Estimated by a model fitted to DFT

crystal & functional & remark & work of separation [J/m²] \\
\hline
tetragonal PaAs$_{2}$(001) on a MgCu2-type YPt$_{2}$(110) substrate & ML-estimated r2SCAN+rVV10 & - & 2.36 \\
Fd-3m YPt2(111) on Fm-3m Cs2GeF6(111) & ML-estimated r2SCAN+rVV10 & this method failed a lab check: work of separation & 0.54 \\
orthorhombic Nb$_{3}$B$_{4}$(001) on a monoclinic Pd$_{5}$B$_{2}$(201) substrate & ML-estimated r2SCAN+rVV10 & - & 4.08 \\
P6/mmm SrPd5(11-21) on I41/amd Sn(110) & ML-estimated r2SCAN+rVV10 & - & 2.75 \\
P63/mcm Y5Ge3(0001) on F-43m GaSb(111)B & ML-estimated r2SCAN+rVV10 & this method failed a lab check: work of separation & 2.13 \\
hexagonal LaGa$_{2}$(10-11) on a hexagonal Hf(0001) substrate & ML-estimated r2SCAN+rVV10 & - & 2.83 \\
Pm-3m TmMg(100) on I41/amd TiO2(112) & ML-estimated r2SCAN+rVV10 & this method failed a lab check: work of separation & 2.95 \\
bct In(101) on a cubic MgAl$_{2}$O$_{4}$(111) substrate & ML-estimated r2SCAN+rVV10 & this method failed a lab check: work of separation & 1.91 \\
tetragonal AgLaOS(001) on a hexagonal SrAgP(10-10) substrate & ML-estimated r2SCAN+rVV10 & - & 1.33 \\
P3221 SiO2(01-11) on P63mc CdS(11-20) & ML-estimated r2SCAN+rVV10 & - & 0.62 \\
monoclinic MoTe$_{2}$(001) on a hexagonal CdS(10-10) substrate & ML-estimated r2SCAN+rVV10 & this method failed a lab check: work of separation & 0.28 \\
P63/mmc Sr(0001) on P63/mmc Ho(10-11) & ML-estimated r2SCAN+rVV10 & - & 1.38 \\
cubic LaRu$_{2}$(111) on a palmierite-type Sr$_{3}$V$_{2}$O$_{8}$(0001) substrate & ML-estimated r2SCAN+rVV10 & this method failed a lab check: work of separation & 1.71 \\
cubic ZnSe$_{2}$(100) on an orthorhombic As$_{2}$O$_{5}$(100) substrate & ML-estimated r2SCAN+rVV10 & - & 1.26 \\
P-3m1 HfTe2(0001) on P42/nmc Nb4O5(201) & ML-estimated r2SCAN+rVV10 & - & 0.7 \\
rhombohedral LaAlO$_{3}$(01-12) on an orthorhombic ZnGeN$_{2}$(010) substrate & ML-estimated r2SCAN+rVV10 & - & 2.1 \\
cubic CsAu(110) on a B1 NaH(100) substrate & ML-estimated r2SCAN+rVV10 & - & 0.3 \\
Fm-3m Yb(111) on Im-3m Mo(110) & ML-estimated r2SCAN+rVV10 & - & 2.81 \\
Fm-3m Al(111) on Fm-3m Ar(110) & ML-estimated r2SCAN+rVV10 & this method failed a lab check: work of separation & 0.13 \\
trigonal SrZn$_{2}$P$_{2}$(10-11) on a rhombohedral BiI$_{3}$(01-12) substrate & ML-estimated r2SCAN+rVV10 & - & 0.39 \\
Pm-3m ErMg(100) on P21 HfZrO4(001) [ferroelectric hafnia (100)] & ML-estimated r2SCAN+rVV10 & this method failed a lab check: work of separation & 3.18 \\
rhombohedral KLaTe$_{2}$(0001) on a monoclinic InTaO$_{4}$(010) substrate & ML-estimated r2SCAN+rVV10 & - & 0.28 \\
hexagonal TaS$_{2}$(0001) on a tetragonal TaAs(001) substrate & ML-estimated r2SCAN+rVV10 & - & 2.78 \\
hexagonal SrAg$_{5}$(11-21) on a monoclinic Nb$_{2}$Se$_{3}$(10-1) substrate & ML-estimated r2SCAN+rVV10 & - & 1.08 \\
CuAu(101) on TaN-terminated tungsten carbide-type TaN(10−11) & ML-estimated r2SCAN+rVV10 & this method has passed no lab check, and failed one on pairs that react & 2.4 \\
I4/mcm W2B(001) on I-42d MgGeP2(100) & ML-estimated r2SCAN+rVV10 & this method failed a lab check: work of separation & 3.68 \\
Pbam Ru5Si3(110) on P4/mmm CoPt(100) & ML-estimated r2SCAN+rVV10 & - & 4.28 \\
orthorhombic FeB(110) on an orthorhombic CaAg(010) substrate & ML-estimated r2SCAN+rVV10 & - & 1.84 \\
tetragonal CoPt(100) on a cubic CdS(111)B substrate & ML-estimated r2SCAN+rVV10 & this method failed a lab check: work of separation & 2.1 \\
P63/mmc La(0001) on R-3m Sr3V2O8(0001) & ML-estimated r2SCAN+rVV10 & this method failed a lab check: work of separation & 0.96 \\
P63/mmc AuSn(10-10) on P42/mnm IrO2(101) & ML-estimated r2SCAN+rVV10 & - & 1.79 \\
D0a Cu$_{3}$Al(001) on a cubic ScPd$_{3}$(110) substrate & ML-estimated r2SCAN+rVV10 & - & 3.34 \\